Surrogate-model predictions for known or invented materials (not simulated directly)

We ran ML-r2SCAN on thortveitite-type Mn2As2O7 and found that its estimated dE_g^dir/d ln V is 0.4 eV. When Cu2(OH)3Cl (space group #12) is calculated with ML-r2SCAN, the estimated dE_g^dir/d ln V is 0.1 eV. We ran ML-r2SCAN+rVV10 on InAlNb2Se8 (space group #16) and found that its estimated dE_g^dir/d ln V is 0.5 eV. When Ba2PdZrO6 (space group #1) is calculated with ML-r2SCAN, the estimated dE_g^dir/d ln V is -3.0 eV. We ran ML-r2SCAN+rVV10 on Nb2Fe2BiSb (space group #6) and found that its estimated dE_g^dir/d ln V is -0.5 eV. When MgB2S4O16 (space group #15) is calculated with ML-r2SCAN, the estimated dE_g^dir/d ln V is -2.8 eV. When VZn2CdS5 (space group #12) is calculated with ML-r2SCAN, the estimated dE_g^dir/d ln V is 0.4 eV. When BaAs4Te2 (space group #62) is calculated with ML-r2SCAN+rVV10, the estimated dE_g^dir/d ln V is 1.8 eV. We ran ML-r2SCAN+U on Ba2CeSbO6 (space group #12) and found that its estimated dE_g^dir/d ln V is 0.7 eV. When Se7H14S2O4 (space group #2) is calculated with ML-r2SCAN+rVV10, the estimated dE_g^dir/d ln V is 0.9 eV. When CaRuF6 (space group #2) is calculated with ML-r2SCAN+U, the estimated dE_g^dir/d ln V is 0.1 eV. We ran ML-r2SCAN+rVV10 on CsAl(NH2)4 (space group #85) and found that its estimated dE_g^dir/d ln V is -4.8 eV.